The following values are all machine-learning estimates of the named functional's results, rather than calculations or measurements. Some random noise has been added.

ML-estimated r2SCAN meta-GGA interfacial dopant segregation energy for Bi substituting for Ge at the BaSi/Ge(111) interface (remark: an idealized interface): -1.9 eV.
For the interface segregation energy of the H_i defect located at the Si(110)/ZrW₂ (relaxed from COD 1540828) boundary (remark: an idealized interface), ML-estimated r2SCAN meta-GGA yields -1.5 eV.
In ML-estimated r2SCAN meta-GGA, the best-site segregation energy (interface minus semiconductor interior) associated with an extra Au atom between lattice sites at the interface of SiGe(001) with an overlayer of Mg (hcp) (remark: an idealized interface) is -4.10 eV.
The ML-estimated HSE06 hybrid DFT functional places the association energy (neutral pair from neutral constituents, energy released on pairing) for a Nb interstitial defect next to a Pd interstitial defect in zinc-blende Si$_{0.5}$Ge$_{0.5}$ (alloy in an ordered configuration) at 1.0 eV.
In the case of the interface between Nb(110) and YF₃(010) containing an amount of H equivalent to 0.92 ML (remark: this method failed a lab check: a work of adhesion's change between two substrates), the work of adhesion (energy per area to part the interface into relaxed surfaces, leaving the impurity where the energy is lower) from ML-estimated r2SCAN+rVV10 is 0.5 J m⁻².
With the ML-estimated r2SCAN meta-GGA functional, the segregation energy (negative when the best interface site is more stable than a site inside the semiconductor) for Te occupying one Si site at an interface site in the ZrVSi/SiGe(001) stack (remark: an idealized interface) works out to -2.44 eV.
The table lists the ML-estimated HSE06 hybrid DFT binding energy (positive if they attract) (between neutral defects) for the Sr_La–Si_O complex in hexagonal lanthanum sesquioxide as 1.5 eV.
Based on ML-estimated HSE06 hybrid DFT, the binding energy (positive if they attract) (between neutral defects) for a vacancy of B next to Ta on B's site in cubic BAs (F-43m) is estimated at 3.1 eV.
The ML-estimated HSE06 hybrid DFT value of the pair binding energy (isolated defects minus complex) for neutral defects for the Mo-O pair (Mo_i–O_C) in 4H-SiC is about 2.3 eV.
Note on As on C's site next to Bi on C's site in 3C-SiC (F-43m): binding energy (positive if they attract) (between neutral defects) with ML-estimated HSE06 hybrid DFT is 0.0 eV.
In ML-estimated r2SCAN meta-GGA, the interfacial work of separation (both surfaces relaxed, impurity retained by the one that binds it more strongly) associated with Co(0001) on La₂SiO₅(100) with 0.45 ML of H where the two meet (remark: not checked against measurements) is 0.5 J m⁻².
Q: What is the ML-estimated r2SCAN meta-GGA relaxed separation energy per unit area for the Pt₃Sn(111)/MgF₂(101) stack with S at an areal density of 13.8 nm^-2 between the layers (remark: not checked against measurements)? A: 0.1 J m⁻².
With the ML-estimated HSE06 hybrid DFT functional, the binding energy (neutral pair from neutral constituents, energy cost of separating the pair) for Si on F's site next to interstitial Hf in CaF2 (Fm-3m) works out to 3.3 eV.
For the association energy (> 0 is attractive) for neutral defects for a vacancy of C next to interstitial Mo in 4H-SiC (P63mc), the ML-estimated HSE06 hybrid DFT value is 4.7 eV.
